Properties predicted by machine learning

BaAg₈In₄ in I4/mmm by ML-r²SCAN → absorption of a small sphere in water (400 to 700 nm) 20 μm²/μm³
BaMn₄O₅F in P4/mmm by ML-r²SCAN → absorption of a small sphere in water (400 to 700 nm) 4.0 μm²/μm³
Y₃Pd₂In in P4/mmm by ML-r²SCAN → absorption of a small sphere in water (400 to 700 nm) 23 μm²/μm³
Sc₃Ga₉AgAu₁₂ in R3̄m by ML-r²SCAN → absorption of a small sphere in water (400 to 700 nm) 15 μm²/μm³
CaRh5In4 in C2/m by ML-r²SCAN → absorption of a small sphere in water (400 to 700 nm) 20 μm²/μm³
Ca₂Ir₂Ga₃ in C2/m by ML-r²SCAN → absorption of a small sphere in water (400 to 700 nm) 20 μm²/μm³
GaRuRh in P6̄2m by ML-r²SCAN → absorption of a small sphere in water (400 to 700 nm) 11 μm²/μm³
HfTi₄Ir₅ in P4/mmm by ML-r²SCAN → absorption of a small sphere in water (400 to 700 nm) 8.4 μm²/μm³
Bi₃In in Pm3̄m by ML-r²SCAN → absorption of a small sphere in water (400 to 700 nm) 7.8 μm²/μm³
LaPtZnH2 in I4mm by ML-r²SCAN → absorption of a small sphere in water (400 to 700 nm) 24 μm²/μm³
NbMnCoTc in Pmmm by ML-r²SCAN → absorption of a small sphere in water (400 to 700 nm) 7.9 μm²/μm³
Sc₅Bi₄Se in R3̄m by ML-r²SCAN+rVV10 → absorption of a small sphere in water (400 to 700 nm) 13 μm²/μm³
Mn4Nb6P3Pt9 in I4/mcm by ML-r²SCAN → absorption of a small sphere in water (400 to 700 nm) 11 μm²/μm³
Y₄GaGeTe₂ in P2/m by ML-r²SCAN+rVV10 → absorption of a small sphere in water (400 to 700 nm) 16 μm²/μm³
Ca₃Y₃Zn₈ in Immm by ML-r²SCAN → absorption of a small sphere in water (400 to 700 nm) 31 μm²/μm³
Ti₃MoB₄ in Amm2 by ML-r²SCAN → absorption of a small sphere in water (400 to 700 nm) 12 μm²/μm³